Rough figures, taken from calculations and perturbed at random

{"compound": "wurtzite GaN", "space_group": "P63mc", "system": "complex of an Al_Ga substitution and Mg substituting for Ga", "method": "approximate HSE06", "location of ε(0/-1) above the valence band edge [eV]": 0.07}
{"compound": "rutile GeO2", "system": "In on interstitial sites [+3]", "method": "approximate r2SCAN", "remark": "In r2SCAN a form with the displaced host atom further from the guest, or the host further rearranged, lies up to 0.5 eV below the lowest compact form", "kinetic barrier to long-range diffusion (along [0 0 1]) [eV]": 0.94}
{"compound": "cubic In2O3", "system": "Zn in place of one In atom", "method": "approximate HSE06", "0/-1 level below the conduction band minimum [eV]": 1.75}
{"compound": "α-quartz SiO2", "space_group": "P3221", "system": "aluminum replacing a silicon atom paired with an extra, interstitial potassium atom", "method": "approximate HSE06", "energy of the +1/0 transition above the valence band top [eV]": 0.72}
{"compound": "monoclinic HfO2", "space_group": "P21/c", "system": "Ca substituting for Hf paired with Lu substituting for Hf at nearest-neighbour distance", "method": "approximate HSE06", "remark": "the host may rearrange around Ca_Hf–Lu_Hf(0); the host may rearrange around Ca_Hf(0)", "binding energy (positive if they attract) (Ca_Hf(0) + Lu_Hf(0) → Ca_Hf–Lu_Hf(0)) [eV]": 1.01}
{"compound": "4H-SiC", "system": "substitutional Mg on the Si sublattice paired with N in place of one C atom", "method": "approximate HSE06", "complex binding energy for total charge +1 [eV]": 0.97}
{"compound": "silicon", "system": "Ge on the Si site paired with Pt in place of one Si atom", "method": "approximate HSE06", "0/-1 level relative to the VBM [eV]": 0.81}
{"compound": "hexagonal La2O3", "system": "oxygen vacancy beside zirconium replacing a lanthanum atom", "method": "approximate HSE06", "binding energy (positive if they attract) (Zr_La(+1) + v_O(0) → Zr_La–v_O(+1)) [eV]": -0.22}
{"compound": "wurtzite AlN", "system": "interstitial H beside substitutional C on the N sublattice", "method": "approximate HSE06", "binding energy (positive if they attract) (C_N(-1) + H_i(+1) → C_N–H_i(0)) [eV]": 2.24}
{"compound": "monoclinic ZrO2", "system": "V_O-V_Zr complex", "method": "approximate HSE06", "remark": "the host may rearrange around v_O–v_Zr(+1); the host may rearrange around v_Zr(-1); v_Zr can rearrange into a lower defect", "binding energy (positive if they attract) (v_O(+2) + v_Zr(-1) → v_O–v_Zr(+1)) [eV]": 1.5}
{"compound": "CoSi2", "space_group": "Fm-3m", "system": "Au migration by the vacancy mechanism, fluorite-type, on Co's site, paired with a vacancy of Co", "method": "approximate r2SCAN", "activation energy for migration (in all three dimensions) [eV]": 2.59}
{"compound": "α-Al2O3", "system": "C substituting for O directly beside Cl occupying one O site", "method": "approximate HSE06", "remark": "C_O–Cl_O(+4) may not be converged; the host may rearrange around C_O–Cl_O(+3); the host may rearrange around C_O–Cl_O(+4)", "transition level above valence band (+4/+3) [eV]": 1.9}
{"compound": "monoclinic Ga2O3", "system": "N at a site normally held by O paired with Sn substituting for Ga at nearest-neighbour distance", "method": "approximate HSE06", "neutral complex dissociation energy [eV]": 2.14}
{"compound": "zinc-blende InP", "space_group": "F-43m", "system": "substitutional cadmium on the indium sublattice paired with an O_P substitution", "method": "approximate HSE06", "neutral binding energy [eV]": 2.14}
{"compound": "bulk 2H-MoS2", "system": "C on S's site next to interstitial H", "method": "approximate HSE06", "binding energy for all-neutral constituents [eV]": 3.11}
{"compound": "Hf0.5Zr0.5O2 in hafnia's polar orthorhombic form, with Hf and Zr in alternate (001) planes", "system": "F on O's site next to Ti on Hf's site", "method": "approximate HSE06", "remark": "the host may rearrange around Ti_Hf(+2)", "binding energy for E_F pinned at the host's own trapped hole's level [eV]": 0.19}
{"compound": "beta-Si3N4", "system": "C on Si's site next to O on N's site", "method": "approximate HSE06", "remark": "some electrons of C_Si–O_N(-3) may be the host's own; C_Si–O_N(-7) can rearrange into a lower defect; the host may rearrange around C_Si–O_N(-7); C_Si–O_N(-7) may not be converged; some electrons of C_Si–O_N(-7) may be the host's own", "distance of the -3/-7 level below the conduction band [eV]": 0.24}